Output of a DFT surrogate (not calculations).

ML-r2SCAN run on monoclinic Rh6Ni4YLa (P2/m, monoclinic), (1 1 -2) slab finished: adsorption energy of O by r2SCAN = -1.04 eV
an ML model of the study of adsorption in HSE06+D4 (starting from r2SCAN's structures) run on tetragonal Zn2AuZr3 (P4/mmm, tetragonal), (1 1 3) slab finished: adsorption energy of H by HSE06+D4 = -1.16 eV
ML-RPBE run on TiSiAs (Pnma), (210) surface finished: adsorption energy of O by RPBE = -0.98 eV
ML-RPBE run on tetragonal Al2GeSe (I-42d, tetragonal), (1 1 0) slab finished: adsorption energy of H2O by RPBE = -0.75 eV
ML-RPBE run on monoclinic Al2Zn12Ni15As2 (P2/m, monoclinic), (1 0 3) slab finished: adsorption energy of O by RPBE = -0.12 eV
ML-r2SCAN run on LaCuMn5 (P4/mmm), (112) surface finished: adsorption energy of O by r2SCAN = -2.07 eV
ML-RPBE run on Hf10Zr5Zn5C2N3 (Cmcm), (130) surface finished: adsorption energy of HCOO by RPBE = -3.44 eV
an ML model of the study of adsorption in HSE06 (starting from r2SCAN's structures) run on monoclinic Ga2Si2O7 (C2/m, monoclinic), (1 3 1) slab finished: adsorption energy of OH by HSE06 = 1.86 eV
an ML model of the study of adsorption in HSE06 (starting from r2SCAN's structures) run on orthorhombic Ti2BaN3 (Immm, orthorhombic), (0 1 1) slab finished: adsorption energy of F by HSE06 = -2.23 eV
ML-RPBE run on orthorhombic Hf5B6 (Cmmm, orthorhombic), (0 1 0) slab finished: adsorption energy of H by RPBE = -0.84 eV
an ML model of the study of adsorption in HSE06 (starting from r2SCAN's structures) run on monoclinic GaPt2Ca2 (C2/c, monoclinic), (0 0 1) slab finished: adsorption energy of Cl by HSE06 = -2.47 eV
ML-RPBE run on tetragonal Cu9BaSb4 (I4/mcm, tetragonal), (0 0 1) slab finished: adsorption energy of H by RPBE = 0.21 eV